# Machine-learning estimates (not first-principles results)

orthorhombic GaMg₂O₂B (Cmc2₁) | ML-r²SCAN | strongest infrared line's intensity: 1056 km/mol
rhombohedral Zn₁₆AgSc₂ (R3m) | ML-r²SCAN | permittivity at 633 nm (ε1): 2.2